Output of a DFT surrogate (not first-principles results).

Calculations on amorphous SiO2/HfO2 with an oxide layer of 75% Tb and 25% La with ML-DFT-r2SCAN (remark: a learned potential made the glass; this method failed a lab check; the HfO2 is largely crystalline) yield a threshold shift of -0.477 V. Calculations on a Zr (0001)/fluorite-structured CaF2 (111) stack with ML-r2SCAN+rVV10 with HSE06 band edges yield an electron barrier of 2.54 eV. Calculations on Y3Hf3ZnBPt6 (P4/mmm) with ML-DFT-r2SCAN yield a plasma frequency of 3.91 eV. With ML-DFT-r2SCAN, we obtain for the Y–Ni antisite pair in YNiPuO6 (P-31c) (charge: 0) an energy to exchange two nearby atoms of 1.63 eV.